Machine-learning estimates, not calculations

crystal  functional  ideal work of separation (W_sep) [J m-2]
TiAlN₂(001) [P4/mmm] [rock salt (100)]/GdSb(100) [Fm3̄m]  ML-estimated r²SCAN+rVV10  1.5